ML-r²SCAN and r²SCAN+rVV10 gives RbAsS3 (Immm) a static dielectric constant κ of 7.